Estimates for ideal, clean interfaces

P-3m1 ZrSe2(0001) on C2/c LuNbO4(110) was studied in surrogate r2SCAN+rVV10, where its work per unit area to separate the interface into two free surfaces equals 0.46 J/m^2.

Within surrogate r2SCAN+rVV10, orthorhombic ZrGe (110) grown on tetragonal Pd₄Se (110) is found to have a work per unit area to separate the interface into two free surfaces of 3.57 J/m^2.

Within surrogate r2SCAN+rVV10, hexagonal MoP (101̄0) grown on cubic LaPb₃ (110) is found to have a work per unit area to separate the interface into two free surfaces of 1.85 J/m^2.

Within surrogate r2SCAN+rVV10, P-4m2 AlInP2(112) [zincblende (110)] on Fm-3m Mg2Si(110) is found to have a work per unit area to separate the interface into two free surfaces of 1.11 J/m^2.

Within surrogate r2SCAN+rVV10, a film of CoAl (110) on SnO₂ (100) (remark: this method failed a lab check: a work of adhesion's change between two substrates) is found to have a reversible work per unit area to separate the interface into two free surfaces of 2.76 J/m^2.

cubic Al (110) grown on orthorhombic Ba₂ZnBi₂ (010) was studied in surrogate r2SCAN+rVV10 (remark: this method failed a lab check: work of separation), where its work per unit area to separate the interface into two free surfaces equals 0.79 J/m^2.

Fd-3m LaRh2(111) on P6/mmm CoSn(0001) was studied in surrogate r2SCAN+rVV10, where its work per unit area to separate the interface into two free surfaces equals 3.41 J/m^2.

tetragonal VNi₃ (101) grown on rhombohedral KPrO₂ (0001) was studied in surrogate r2SCAN+rVV10 (remark: this method failed a lab check: work of separation), where its work per unit area to separate the interface into two free surfaces equals 0.69 J/m^2.

Within surrogate r2SCAN+rVV10, a film of K (110) on RhSi (110) (remark: this method has passed no lab check, and failed one on pairs that react) is found to have a reversible work per unit area to separate the interface into two free surfaces of 1.28 J/m^2.

Within surrogate r2SCAN+rVV10, orthorhombic Ba₂ZnBi₂ (110) grown on tetragonal GeO₂ (110) is found to have a work per unit area to separate the interface into two free surfaces of 1.08 J/m^2.

hexagonal Ti₃AlC₂ (0001) grown on tetragonal BPO₄ (100) was studied in surrogate r2SCAN+rVV10 (remark: this method failed a lab check: work of separation), where its work per unit area to separate the interface into two free surfaces equals 1.9 J/m^2.

Within surrogate r2SCAN+rVV10, cubic DyH₂ (111) grown on orthorhombic LaAsTe (101) (remark: this method failed a lab check: work of separation) is found to have a work per unit area to separate the interface into two free surfaces of 0.88 J/m^2.

Within surrogate r2SCAN+rVV10, TiSi₂ (010) [Fddd] grown on hexagonal Pm (0001) is found to have a work per unit area to separate the interface into two free surfaces of 2.67 J/m^2.

Within surrogate r2SCAN+rVV10, tetragonal TiAl (101) grown on monoclinic CuAl (001) is found to have a work per unit area to separate the interface into two free surfaces of 3.15 J/m^2.

cubic Cs₂TeCl₆ (110) grown on monoclinic BiSe₂ (100) was studied in surrogate r2SCAN+rVV10, where its work per unit area to separate the interface into two free surfaces equals 0.27 J/m^2.

Within surrogate r2SCAN+rVV10, hexagonal NbGe₂ (0001) grown on cubic ScRh₃ (111) is found to have a work per unit area to separate the interface into two free surfaces of 4.32 J/m^2.

Within surrogate r2SCAN+rVV10, rhombohedral NaNO₃ (101̄1) grown on tetragonal HfO₂ (100) is found to have a work per unit area to separate the interface into two free surfaces of 0.78 J/m^2.

Within surrogate r2SCAN+rVV10, P-62m TaN(11-20) on Pm-3m LaZn(110) is found to have a work per unit area to separate the interface into two free surfaces of 2.72 J/m^2.

orthorhombic CaTi₂O₄ (001) grown on orthorhombic TiGe₂ (010) was studied in surrogate r2SCAN+rVV10, where its work per unit area to separate the interface into two free surfaces equals 1.43 J/m^2.

orthorhombic CrB (111) grown on cubic RbBr (100) was studied in surrogate r2SCAN+rVV10 (remark: this method failed a lab check: work of separation), where its work per unit area to separate the interface into two free surfaces equals 0.4 J/m^2.

Within surrogate r2SCAN+rVV10, orthorhombic Ni₂Ge (001) grown on orthorhombic HfSi (001) is found to have a work per unit area to separate the interface into two free surfaces of 3.79 J/m^2.

Ti(0001) on Ti-ended Ti2AlN(0001) (211 MAX structure) was studied in surrogate r2SCAN+rVV10 (remark: this method has passed no lab check, and failed one on pairs that react), where its reversible work per unit area to separate the interface into two free surfaces equals 4.62 J/m^2.

Within surrogate r2SCAN+rVV10, cubic Cu (100) grown on orthorhombic Sr₃P₄ (010) (remark: this method failed a lab check: work of separation) is found to have a work per unit area to separate the interface into two free surfaces of 1.34 J/m^2.

Pmmn Cu3Al(001) on P4/mmm MnPd(001) was studied in surrogate r2SCAN+rVV10, where its work per unit area to separate the interface into two free surfaces equals 3.25 J/m^2.